None of the values below was calculated or measured; each is a machine-learned estimate of what the named method would yield. Some random noise has been added.

For a system consisting of a complex of one vacancy and two N and two Se on adjoining lattice sites in silicon-I (remark: all defects neutral), the estimated HSE total cluster binding energy is 10.51 eV.
The estimated HSE data give the binding energy (positive if they attract) (between neutral defects) for Cr on Ge's site next to interstitial Li in zinc-blende SiGe (F-43m, an ordered alloy) as 1.7 eV.
The entry for the Zn_i–Zn_i pair in elemental silicon records the estimated HSE association energy (isolated defects minus complex) for neutral pair from neutral constituents as about 0.7 eV.
[estimated HSE] The overall binding energy for a single AsSb3V defect in diamond-cubic germanium (remark: all defects neutral) is 6.08 eV.
Question: For a vacancy decorated with two C and one N on adjacent substitutional sites in germanium, what is the total neutral-cluster binding energy in estimated HSE? Answer: 2.18 eV.
Here the pair binding energy (neutral pair from neutral constituents, positive means attraction) for Cd on Ge's site next to interstitial Ni in diamond-cubic Ge (Fd-3m) is given by estimated HSE as about 1.04 eV.
The predicted stepwise interstitial binding energy for a vacancy decorated with one Be on adjacent substitutional sites in Si after capturing interstitial vanadium (remark: all defects neutral), using estimated HSE, is about 2.95 eV.
Checked the estimated HSE binding energy (positive if they attract) (between neutral defects) for the tantalum–gold complex (Ta(i)–Au(Ge)) in germanium and got 1.9 eV.
This section concerns interstitial Ta next to interstitial Zr in zinc-blende SiGe (F-43m, an ordered alloy), whose pair binding energy (neutral defects, positive = bound) in estimated HSE is about 1.1 eV.
